1. Ca2Al4IBr17 (Pc): ML-r²SCAN+SOC conduction-band spin splitting Δc 0.7 meV
2. LaYGaSe3 (P21/m): ML-r²SCAN+SOC conduction-band spin splitting Δc 0.0 meV
3. BaMgSe2O4 (Ibam): ML-r²SCAN+SOC conduction-band spin splitting Δc 0.0 meV
4. Rb3Lu(PO4)2 (P-3m1): ML-r²SCAN+SOC conduction-band spin splitting Δc 0.0 meV
5. KHSi3O2 (P21/c): ML-r²SCAN+SOC conduction-band spin splitting Δc 0.0 meV
6. Ge22H14N4O4 (P-3m1): ML-r²SCAN+SOC conduction-band spin splitting Δc 0.0 meV
7. Ba2CdCl6 (P21/c): ML-r²SCAN+SOC conduction-band spin splitting Δc 0.0 meV
8. Rb6Tl3AgPb4 (Cm): ML-r²SCAN+SOC conduction-band spin splitting Δc 63.1 meV
9. CuInSnS4 (Imma): ML-r²SCAN+SOC conduction-band spin splitting Δc 0.0 meV
10. CsCeAgTe3 (P1): ML-r²SCAN+SOC conduction-band spin splitting Δc 11.1 meV
11. ruthenium diselenide (Pnnm): ML-r²SCAN+SOC conduction-band spin splitting Δc 0.0 meV
12. TcBr (R-3m): ML-r²SCAN+SOC conduction-band spin splitting Δc 0.0 meV
13. Mg4BAsSe4 (Cm): ML-r²SCAN+SOC conduction-band spin splitting Δc 0.0 meV
14. Cs2SnICl3 (I4mm): ML-r²SCAN+SOC conduction-band spin splitting Δc 0.0 meV
15. LiP3O8 (P21/m): ML-r²SCAN+SOC conduction-band spin splitting Δc 0.0 meV
16. K4DySc3Ti2Se9S3 (C2/m): ML-r²SCAN+SOC conduction-band spin splitting Δc 0.0 meV